At the ML-r2SCAN + SOC level, SrSe2 [#15] shows a spin-splitting coefficient α_CB of 0.000 eV Å. According to ML-r2SCAN, Y19Si3Te17S [I4/m] has a second-order elastic constant C44 of 27 GPa.